Rough figures, taken from calculations and perturbed at random.

According to approximate HSE06+SOC, the conduction-band offset (second layer minus the first layer) for the Hg0.3125Mg0.6875S0.3125Se0.6875/HgZnSe (37.5% Hg) heterojunction, (001) orientation, at the in-plane lattice constant of InP equals about -0.36 eV.
Going by approximate HSE06+SOC, the conduction-band offset (second layer minus the first layer) for the ZnSSe (75% Se)/In0.25Al0.5Ga0.25P heterojunction, (110) orientation, at the in-plane lattice constant of GaAs0.625P0.375 (remark: this method failed a lab check: barrier for electrons) should be about 0.0 eV.
For a system consisting of the Al0.5Ga0.5As0.125Sb0.875/InGaAs (87.5% In) heterojunction, (001) orientation, at the in-plane lattice constant of In0.8125Ga0.1875As, the approximate HSE06+SOC conduction-band offset (second layer minus the first layer) is -1.25 eV.
Going by approximate HSE06+SOC, the conduction-band offset (second layer minus the first layer) for Ge0.96875Sn0.03125/Al0.3125Ga0.6875As on Ge(110) (remark: this method failed a lab check: barrier for electrons) should be -0.06 eV.
The approximate HSE06+SOC data give the conduction-band offset (second layer minus the first layer) for the AlGaN (25% Al)/AlGaN (87.5% Al) heterojunction, (0001) orientation, at the in-plane lattice constant of AlN as about 1.05 eV.
Property: conduction-band offset (second layer minus the first layer); system: the SiGe (21.875% Ge)/SiGe (75% Ge) heterojunction, (001) orientation, at the in-plane lattice constant of Si0.5Ge0.5; approximate HSE06+SOC value: about 0.36 eV.
Evaluating the conduction-band offset (second layer minus the first layer) for the BaGeO3/SrHfO3 heterojunction, (001) orientation, at the in-plane lattice constant of NdScO3 (remark: this method failed a lab check: barrier for electrons) with approximate dielectric-dependent hybrid+SOC gives about 3.56 eV.
The conduction-band offset (second layer minus the first layer) that approximate HSE06+SOC assigns to the InGaAs (31.25% In)/InAlAs (25% In) heterojunction, (001) orientation, at the in-plane lattice constant of In0.9375Ga0.0625P is 0.7 eV.
If you need the conduction-band offset (second layer minus the first layer) for Hg0.0625Zn0.9375S0.3125Se0.6875/Hg0.125Zn0.875Se on GaAs(001), approximate HSE06+SOC gives -0.38 eV.
The entry for Sr0.5Pb0.5ZrO3/Sr0.5Pb0.5Zr0.5Ti0.5O3 on BaSnO3(001) (remark: this method failed a lab check: barrier for electrons) records the approximate dielectric-dependent hybrid+SOC conduction-band offset (second layer minus the first layer) as about -1.0 eV.
In the approximate HSE06+SOC description of the MgZnO (37.5% Mg)/MgZnO (18.75% Mg) heterojunction, (0001) orientation, at the in-plane lattice constant of ZnO, the conduction-band offset (second layer minus the first layer) is about -0.39 eV.
